ML-r²SCAN predicts that Ca1 N1 Sb1 Sr2 [P4/mmm] has an estimated band gap of 0.31 eV.